Estimates for ideal, clean interfaces

{"compound": "P6/mmm ThIr5(0001) on R-3m Ba2PCl(0001)", "method": "ML-r²SCAN+rVV10", "remark": "this method failed a lab check: work of separation", "interfacial work of separation [J/m^2]": 1.1}
{"compound": "CuPd(110)/In₂O₃(0001) (corundum structure)", "method": "ML-r²SCAN+rVV10", "remark": "this method failed a lab check: a work of adhesion's change between two substrates", "interfacial work of separation [J/m^2]": 1.6}